Estimates, from a fitted model

# ML-estimated minimum direct gap [eV]; ML-estimated enthalpy of formation ΔH_f [eV/at.]; ML-estimated volume per atom [Å³]
Si0.26Ge0.74 1.3, -0.04, 22
Si0.91In0.09S (#62) 2.1, -0.53, 23
Na3Te3Ga 2.0, -0.9, 31
KFeAs (#186) 0.8, -0.40, 23
IrAs3Ge3 1.1, -0.34, 19.2
ErNiSBr3 2.2, -1.5, 26
Nd2CrO6 2.9, -3.0, 13.7
Ba0.45Sr0.55TiO3 3.7, -3.5, 12.3